Estimates, from a fitted model

For each compound: ML-estimated Poisson's ratio; ML-estimated Debye temperature [K]
Sc6AlAsC4: 0.22 573
Gd3NbTe7: 0.26 192
Mg3Ga0.199Cr0.796Bi0.995Te0.01: 0.25 255
O12Fe: 0.28 249
HgSe0.73S0.27: 0.37 149